Surrogate-model predictions

| formula | theory | work per unit area to separate the interface into two free surfaces [J m-2] |
|---|---|---|
| cubic LaSn₃ (110) deposited on AlB2-type ThNi₂ (10-10) | ML-r2SCAN+rVV10 | 3.33 |